According to ML-DD-RSH-CAM, Se on Cu's site in LaCu3Se3 (P-31m) (remark: further charges may be stable) has a (0/−) charge transition level above the VBM of 0.75 eV.
At the ML-r2SCAN+rVV10 level, C6H4Cl2N2O (C2/c, no. 15) shows an average electron effective mass of 4.7 mₑ.
At the ML-r2SCAN+rVV10 level, RbCdRuCl6 (C2, no. 5) shows a ΔEf of -1.33 eV atom⁻¹.
According to ML-r²SCAN, Li and Ga on each other's sites in LiGaSe2 (LGSe) (I-42d, no. 122) (charge: 0) has a formation energy of a close antisite pair of 1.45 eV.
According to ML-r2SCAN+rVV10, CoGa3(111) covered by HfMo2(110) (remark: this method failed a lab check) has an interface separation energy of 4.16 J/m2.
According to ML-r²SCAN, a neutral Rh vacancy defect (Vac_Rh) in La2FeRhTe6 (P21/m, no. 11) (rhodium chemical potential at its upper limit) has a formation energy E_f of 1.45 eV.
At the ML-r²SCAN level, HfZrRh2Sb2 (Pm, no. 6) shows a bulk elastic modulus of 149 GPa.
According to ML-r2SCAN+D3, non-crystalline In0.13Ge0.14Se0.45S0.28 (remark: a learned potential made the glass) has an estimated bandgap energy with band tails omitted of 1.70 eV.
According to ML-r2SCAN with hybrid band edges, a-Ba0.6Sc0.4O1.2 on a single-layer molybdenum ditelluride substrate (remark: a learned potential made the glass; this method failed a lab check) has a ΔEc (insulator relative to the semiconductor) of 2.91 eV.
At the ML-r²SCAN level, the (0001) surface of Ta2Nb4Ni12S27 (P-3c1) shows an ionisation energy of 5.74 eV.
At the ML-r2SCAN+rVV10 level, non-crystalline Al0.7Ti0.16La0.14O1.58 (remark: a learned potential made the glass) shows a mass density of 3.89 g/cm^3.
At the ML-r²SCAN level, Ba2MnCd2As2O2 (I4/mmm, no. 139) shows a shear modulus of elasticity of 38.2 GPa.
According to ML-HSE06, CsVOBr4 (Pnma, no. 62) has an electronic contribution to the dielectric constant of 3.44.
According to ML-r2SCAN+U and HSE06, Ca4FeO4 (P-1, no. 2) has an electronic contribution to the dielectric constant of 4.08.
According to ML-r²SCAN, B and Pt on each other's sites in CaPt2B2 (Fddd) (charge: 0) has a formation energy of a close antisite pair of 2.51 eV.
According to ML-r2SCAN+rVV10, Bi5SbS4 (P4/mmm, no. 123) has a shear modulus of elasticity of 19.0 GPa.
According to ML-HSE06 + SOC, the Ga0.625In0.375P/germanium heterojunction grown on In0.1875Al0.8125P(001) (remark: this method failed a lab check) has a ΔEc (second layer relative to the first layer) of -0.21 eV.
According to ML-r²SCAN, LaIr3Pt2 (P6/mmm, no. 191) has an electrical resistivity at 300 K of 32.8 uOhm cm.
According to ML-r²SCAN, ScGaCO (R-3m) has an ε_elec from r2SCAN of 8.1.
According to ML-HSE06 + SOC, the Ge0.40625Si0.59375/Al0.4375In0.5625As heterojunction grown on In0.375Al0.625As(001) (remark: this method failed a lab check) has a ΔEc (second layer relative to the first layer) of 0.41 eV.
According to ML-r²SCAN, zirconium carbide/gallium nitride (000-1) has an interface energy E_int of -0.24 J/m2.
At the ML-r2SCAN with HSE06 band edges level, a H interstitial (H_i) in Ga3O3(PO4) (R3m, no. 160) (defect formation energy minimized over growth conditions) (remark: further charges may be stable) shows a defect formation enthalpy with the Fermi energy at midgap of 0.48 eV.
At the ML-r2SCAN+rVV10 with HSE06 band edges level, Amm2 KNbO3(100) on I-42m Cu2CdSiTe4(001) shows a ΔEv (film relative to the substrate) of -2.76 eV.
At the ML-r2SCAN+rVV10 with HSE06 band edges level, a C-on-Sb substitution (C_Sb) in Ga4SbAs3 (P-43m, no. 215) (defect formation energy minimized over growth conditions) (remark: further charges may be stable) shows a defect formation enthalpy with the Fermi energy at midgap of 1.28 eV.